# Estimates from a network trained on simulations

## PbZr₀.₅Ti₀.₅O₃/BaSnO₃, strained to Ba₀.₅Ca₀.₅HfO₃ (001)
an ML model of a dielectric-dependent hybrid+SOC results
remark: this method failed a lab check
valence-band offset (PbZr₀.₅Ti₀.₅O₃ minus BaSnO₃): 1.40 eV

## BiLuO3/Ba0.5Sr0.5Zr0.75Sn0.25O3 on Ba0.5Sr0.5Hf0.5Sn0.5O3(001)
an ML model of a dielectric-dependent hybrid+SOC results
remark: this method failed a lab check
valence-band offset (BiLuO₃ minus Ba₀.₅Sr₀.₅Zr₀.₇₅Sn₀.₂₅O₃): 1.38 eV

## Y0.5Bi0.5ScO3/K0.5Ag0.5NbO3 on SrSnO3(001)
an ML model of a dielectric-dependent hybrid+SOC results
remark: this method failed a lab check
valence-band offset (Y₀.₅Bi₀.₅ScO₃ minus K₀.₅Ag₀.₅NbO₃): 0.43 eV

## β-(Al₀.₁₂₅Ga₀.₈₇₅)₂O₃/β-Ga₂O₃, strained to β-Al₁.₂₅Ga₀.₇₅O₃ (010)
an ML model of a dielectric-dependent hybrid+SOC results
remark: this method failed a lab check
valence-band offset (β-Al₀.₂₅Ga₁.₇₅O₃ minus β-Ga₂O₃): 0.04 eV

## Ba₀.₅Ca₀.₅HfO₃/PbTi₀.₂₅Ge₀.₇₅O₃, strained to LSAT (001)
an ML model of a dielectric-dependent hybrid+SOC results
remark: this method failed a lab check
valence-band offset (Ba₀.₅Ca₀.₅HfO₃ minus PbTi₀.₂₅Ge₀.₇₅O₃): -1.21 eV

## KTaO₃/SrHfO₃, strained to AgSbO₃ (001)
an ML model of a dielectric-dependent hybrid+SOC results
remark: this method failed a lab check
valence-band offset (KTaO₃ minus SrHfO₃): 0.08 eV

## CaHfO₃/Ba₀.₅Sr₀.₅Zr₀.₂₅Hf₀.₇₅O₃, strained to KTaO₃ (001)
an ML model of a dielectric-dependent hybrid+SOC results
remark: this method failed a lab check
valence-band offset (CaHfO₃ minus Ba₀.₅Sr₀.₅Zr₀.₂₅Hf₀.₇₅O₃): 0.04 eV

## β-Al₀.₇₅In₀.₂₅GaO₃/β-(Al₀.₃₇₅Ga₀.₆₂₅)₂O₃, strained to β-Y₂O₃ (010)
an ML model of a dielectric-dependent hybrid+SOC results
remark: this method failed a lab check
valence-band offset (β-Al₀.₇₅In₀.₂₅GaO₃ minus β-Al₀.₇₅Ga₁.₂₅O₃): 0.00 eV

## β-Al1.25In0.25Ga0.5O3/β-In0.5Ga1.5O3 on β-In0.25Ga1.75O3(010)
an ML model of a dielectric-dependent hybrid+SOC results
remark: this method failed a lab check
valence-band offset (β-Al₁.₂₅In₀.₂₅Ga₀.₅O₃ minus β-In₀.₅Ga₁.₅O₃): -0.14 eV

## KTaO3/LaScO3 on PrScO3(001)
an ML model of a dielectric-dependent hybrid+SOC results
remark: this method failed a lab check
valence-band offset (KTaO₃ minus LaScO₃): 0.02 eV

## PbTiO₃/LaAl₀.₅Sc₀.₅O₃, strained to AgNbO₃ (001)
an ML model of a dielectric-dependent hybrid+SOC results
remark: this method failed a lab check
valence-band offset (PbTiO₃ minus LaAl₀.₅Sc₀.₅O₃): 1.15 eV

## KTa₀.₅Nb₀.₅O₃/Ba₀.₅Sr₀.₅ZrO₃, strained to PrScO₃ (001)
an ML model of a dielectric-dependent hybrid+SOC results
remark: this method failed a lab check
valence-band offset (KTa₀.₅Nb₀.₅O₃ minus Ba₀.₅Sr₀.₅ZrO₃): 0.43 eV